Machine-learning estimates, not calculations

Q: What does estimated r2SCAN+rVV10 give for P213 RuSi(100) on I41/amd YPO4(110)?
A: The work of separation is 0.72 J/m².

Task: estimate the estimated r2SCAN+rVV10 result for tetragonal Mn2Au(001)/cubic Rb3AuO(110) (remark: this method failed a lab check: work of separation).
Answer: work of separation 1.04 J/m²

Q: What does estimated r2SCAN+rVV10 give for a film of Nb(110) on anti-CdI2-structured Nb2C(0001) (remark: this method has passed no lab check, and failed one on pairs that react)?
A: The work of separation is 5.07 J/m².

Q: What does estimated r2SCAN+rVV10 give for orthorhombic Ti6Ge5(010)/cubic LiBr(100) (remark: this method failed a lab check: work of separation)?
A: The work of separation is 0.52 J/m².

Task: estimate the estimated r2SCAN+rVV10 result for I4/m Nb5Te4(110) on Pbcn FeAl3Si2(100).
Answer: work of separation 0.95 J/m²

Task: estimate the estimated r2SCAN+rVV10 result for Cmme Pb2OClF(111) on I4/mmm Pr2O2Te(101).
Answer: work of separation 1.12 J/m²

Q: What does estimated r2SCAN+rVV10 give for fcc Al(111)/cubic CsPbF3(110) (remark: this method failed a lab check: work of separation)?
A: The work of separation is 0.73 J/m².

Task: estimate the estimated r2SCAN+rVV10 result for chalcopyrite CuAlTe2(110)/stannite Cu2CdGeTe4(110).
Answer: work of separation 0.8 J/m²

Task: estimate the estimated r2SCAN+rVV10 result for tetragonal Sn(100)/NaTl-type LiGa(110).
Answer: work of separation 1.14 J/m²

Task: estimate the estimated r2SCAN+rVV10 result for orthorhombic SrBi2Ta2O9(100)/tetragonal ZnGeAs2(100).
Answer: work of separation 0.8 J/m²

Q: What does estimated r2SCAN+rVV10 give for a film of Ga(010) on V-ended 211 MAX-structured V2AlC(0001) (remark: this method has passed no lab check, and failed one on pairs that react)?
A: The work of separation is 3.62 J/m².

Task: estimate the estimated r2SCAN+rVV10 result for bcc Li(100)/hexagonal TiSe(10-10).
Answer: work of separation 1.32 J/m²

Task: estimate the estimated r2SCAN+rVV10 result for rhombohedral TlSbTe2(10-14)/orthorhombic La4O4Se3(110).
Answer: work of separation 0.8 J/m²

Q: What does estimated r2SCAN+rVV10 give for orthorhombic AlO2H(100)/loellingite FeAs2(101)?
A: The work of separation is 0.36 J/m².

Task: estimate the estimated r2SCAN+rVV10 result for hexagonal Ni3N(0001)/trigonal Pr2O2S(0001) (remark: this method failed a lab check: work of separation).
Answer: work of separation 1.73 J/m²

Task: estimate the estimated r2SCAN+rVV10 result for I41/amd YSi2(101) on Fm-3m Pt(111).
Answer: work of separation 4.33 J/m²